Approximate values: calculated results with some random noise added.

Q: What is the approximate HSE energy with respect to the main interfacial site when replacing Ge in the germanium interior for the Ge/Si(111) heterojunction with Al on an interfacial Ge or Si site (1.95×10¹⁴ per cm²)? A: -0.1 eV.
The approximate r²SCAN prediction for the ΔE vs. main interface site (Ge site, atomic layer 1 of Ge) of lead occupying the germanium site at the interface of GaAs grown on (001)-oriented germanium (1.55×10¹⁴ per cm²) is about -0.01 eV.
The approximate HSE prediction for the dopant energy on the Ge lattice site in the second Ge atomic layer from the interface, relative to the primary interface site of the Ge/Si(111) heterojunction with Zn on an interfacial Ge or Si site (1.95×10¹⁴ per cm²) is 0.00 eV.
Next is Be in place of Ge or Si at the interface of Ge on Si(111) (1.95×10¹⁴ per cm²), where approximate r²SCAN puts the dopant energy on the Ge lattice site in the second Ge atomic layer from the interface, relative to the primary interface site at about 0.01 eV.
Within the approximate r²SCAN approximation, the energy for Ge-site substitution in the third atomic layer of Ge with respect to the main interfacial site for In_Ge or In_Si at the Si₀.₅Ge₀.₅/Ge(001) heterointerface (1.55×10¹⁴ per cm²) (remark: the alloy is an ordered stand-in) takes the value 0.01 eV.
We consider Br as an interstitial at the interface of Ge on Si(001) (1.69×10¹⁴ per cm²), for which the approximate HSE interstitial site energy in the bulk-like region of Si, referenced to the main interfacial site is about 0.2 eV.
With approximate HSE, the dopant energy on the Ge lattice site in the second Ge atomic layer from the interface, relative to the primary interface site for the Ge/Si(001) heterojunction with Sn on an interfacial Ge or Si site (1.69×10¹⁴ per cm²) is -0.1 eV.
The value we adopt for the approximate HSE dopant energy on the Ge lattice site in the second Ge atomic layer from the interface, relative to the primary interface site of Pb substituting for Ge or Si at the interface of Ge grown on Si₀.₂₅Ge₀.₇₅(001) (1.59×10¹⁴ per cm²) (remark: the alloy is an ordered stand-in) is 0.0 eV.
The approximate HSE number for the interstitial site energy in the bulk-like region of Si, referenced to the main interfacial site of Li as an interstitial at the interface of Si0.75Ge0.25 on Si(110) (1.19×10¹⁴ per cm²) (remark: the alloy is an ordered stand-in) is 0.1 eV.
The approximate HSE number for the site energy when replacing gallium in the interior of GaN, with the main interface site taken as zero of Si in place of Al or Ga at the interface of Al0.25Ga0.75N on GaN(0001) (2.85×10¹⁴ per cm²) is about -0.02 eV.
